Calculated results with some random noise added

alpha-quartz silicon dioxide, Ga(Si)–H(i) complex
functional: approximate hybrid DFT (HSE06)
association energy ((Ga(Si)-H(i))⁰ from Ga(Si)⁻¹ + H(i)⁺¹, energy released on pairing): 1.81 eV

4H-SiC (space group P63mc), S on C's site next to Sc on Si's site
functional: approximate hybrid DFT (HSE06)
association energy ((S(C)-Sc(Si))⁺¹ from S(C)⁺² + Sc(Si)⁻¹, energy released on pairing): 1.77 eV

gallium(III) nitride (GaN), C(Ga)–S(N) complex
functional: approximate hybrid DFT (HSE06)
association energy ((C(Ga)-S(N))⁺² from C(Ga)⁺¹ + S(N)⁺¹, energy released on pairing): 0.29 eV

β-gallia, N(O)–Zn(Ga) complex
functional: approximate hybrid DFT (HSE06)
remark: the host may rearrange around N_O–Zn_Ga(+4)
association energy ((N(O)-Zn(Ga))⁺⁴ from N(O)⁺⁴ + Zn(Ga)⁰, energy released on pairing): 1.51 eV

cubic indium sesquioxide, Al(In)–N(O) complex
functional: approximate hybrid DFT (HSE06)
association energy ((Al(In)-N(O))⁺² from Al(In)⁰ + N(O)⁺², energy released on pairing): 1.05 eV

gallium(III) arsenide (GaAs), Si(Ga)–Sn(Ga) complex
functional: approximate hybrid DFT (HSE06)
association energy (neutral pair from neutral constituents, energy released on pairing): -0.33 eV

IGZO (InGaZnO4) (space group #10), F(O)–Li(Zn) complex, ordered alloy
functional: approximate hybrid DFT (HSE06)
association energy ((F(O)-Li(Zn))⁺¹ from F(O)⁺¹ + Li(Zn)⁰, energy released on pairing): 0.25 eV

HfZrO4 (space group Pc), La on Zr's site next to interstitial H, an ordered alloy
functional: approximate hybrid DFT (HSE06)
association energy ((La(Zr)-H(i))⁻² from La(Zr)⁻¹ + H(i)⁻¹, energy released on pairing): 0.79 eV

zinc-blende Si0.5Ge0.5, As(Si)–V(Si) complex, ordered alloy
functional: approximate hybrid DFT (HSE06)
remark: As_Si–v_Si(+1) can rearrange into a lower defect; As_Si–v_Si(0) can rearrange into a lower defect
E(+1/0) - E_VBM: 0.03 eV

hafnium dioxide (HfO2) (space group #29), H(i)–O(i) complex
functional: approximate hybrid DFT (HSE06)
E(+2/+1) - E_VBM: 0.1 eV

corundum (aluminium oxide), Ga(Al)–Zr(Al) complex
functional: approximate hybrid DFT (HSE06)
remark: some electrons of Ga_Al–Zr_Al(-2) may be the host's own
E(−1/−2) - E_VBM: 8.09 eV

hexagonal lanthanum(III) oxide (space group #164), Ge(La)–Ge(La) complex
functional: approximate hybrid DFT (HSE06)
E(0/−2) - E_VBM: 3.45 eV

aluminum nitride (AlN), C(N)–Ti(Al) complex
functional: approximate hybrid DFT (HSE06)
association energy ((C(N)-Ti(Al))⁰ from C(N)⁻¹ + Ti(Al)⁺¹, energy released on pairing): 1.82 eV

bixbyite yttrium(III) oxide, O(i)–O(i) complex
functional: approximate hybrid DFT (HSE06)
association energy (neutral pair from neutral constituents, energy released on pairing): 0.48 eV

Si3N4 (space group P63/m), P migration by the interstitial mechanism, β-phase, charge +1
functional: approximate hybrid DFT (HSE06)
migration barrier Em in the [0 0 1] direction: 0.27 eV

monoclinic zirconium oxide, Cl(O)–H(i) complex
functional: approximate hybrid DFT (HSE06)
E(0/−1) - E_VBM: 4.69 eV

Cu2O (space group Pn-3m), Cl on O's site next to Mg on Cu's site
functional: approximate hybrid DFT (HSE06)
remark: Cl_O–Mg_Cu can rearrange into a lower defect
association energy ((Cl(O)-Mg(Cu))⁺¹ from Cl(O)⁰ + Mg(Cu)⁺¹, energy released on pairing): 0.61 eV

ordered zinc-blende In0.5Ga0.5As (space group #115), P hopping between interstitial positions, charge state +1
functional: approximate DFT (r2SCAN)
ΔEm for migration in the (0 0 1) plane: 0.31 eV

zinc-blende ZnS (space group #216), Ru hopping between interstitial positions, charge state +2
functional: approximate hybrid DFT (HSE06)
remark: If the spin changes on the way, to 2 unpaired electrons, the barrier in r2SCAN in the smaller cell could be as low as 1.80 eV; If the spin changes on the way, to 4 unpaired electrons, the barrier in r2SCAN could be as low as 1.71 eV; If the spin changes on the way, to 4 unpaired electrons, the barrier in HSE06 could be as low as 1.87 eV
Em (3D): 2.99 eV

germanium (Ge), V(Ge)–F(i) complex
functional: approximate hybrid DFT (HSE06)
E(0/−1) - E_VBM: 0.17 eV

rutile germanium oxide (space group #136), Sb(Ge)–H(i) complex
functional: approximate hybrid DFT (HSE06)
association energy (neutral pair from neutral constituents, energy released on pairing): -0.27 eV

sinoite (disilicon dinitride oxide), V(O)–V(Si) complex
functional: approximate hybrid DFT (HSE06)
remark: v_O–v_Si(-3) may not be converged; v_O–v_Si(-4) may not be converged
E(−3/−4) - E_VBM: 5.62 eV

silicon (Si), S(Si)–Cl(i) complex
functional: approximate hybrid DFT (HSE06)
association energy (neutral pair from neutral constituents, energy released on pairing): 1.81 eV

indium(III) phosphide (InP), S(P)–V(In) complex
functional: approximate hybrid DFT (HSE06)
remark: S_P–v_In(+4) can rearrange into a lower defect; the host may rearrange around S_P–v_In(+4); S_P–v_In(+1) can rearrange into a lower defect; S_P–v_In can rearrange into a lower defect; at or just beyond a band edge in HSE06
E(+4/+1) - E_VBM: 0.37 eV

wurtzite beryllia (space group #186), Zr hopping between interstitial positions, charge state +2
functional: approximate DFT (r2SCAN)
remark: If the spin changes on the way, to 2 unpaired electrons, the barrier in r2SCAN could be as low as 1.98 eV
ΔEm for migration in the (0 0 1) plane: 2.16 eV

rhombohedral lithium tantalate (space group #161), N hopping between interstitial positions, charge state -3
functional: approximate hybrid DFT (HSE06)
Em (3D): 1.39 eV

zinc(II) selenide (ZnSe), V(Se)–V(Zn) complex
functional: approximate hybrid DFT (HSE06)
association energy ((V(Se)-V(Zn))⁰ from V(Se)⁺² + V(Zn)⁻², energy released on pairing): 2.3 eV

tetragonal stannous oxide, In(Sn)–In(Sn) complex
functional: approximate hybrid DFT (HSE06)
E_CBM - E(−1/−2): 0.21 eV

h-BN (space group P63/mmc), N on B's site next to a vacancy of B
functional: approximate hybrid DFT (HSE06)
remark: the host may rearrange around N_B–v_B(-3); N_B–v_B(-3) may not be converged
E(−2/−3) - E_VBM: 4.63 eV

gallium(III) phosphide (GaP), Pt hopping between interstitial positions, charge state 0
functional: approximate hybrid DFT (HSE06)
Em (3D): 0.53 eV

diamond-cubic carbon (space group #227), Mg hopping between interstitial positions, charge state +2
functional: approximate DFT (r2SCAN)
Em (3D): 1.9 eV

zinc-blende GaSb (space group F-43m), Te on Sb's site next to a vacancy of Sb
functional: approximate hybrid DFT (HSE06)
remark: Te_Sb–v_Sb(0) can rearrange into a lower defect; the host may rearrange around Te_Sb–v_Sb(0); Te_Sb–v_Sb can rearrange into a lower defect; v_Sb can rearrange into a lower defect
association energy (Fermi level in the middle of the gap, energy released on pairing): 0.77 eV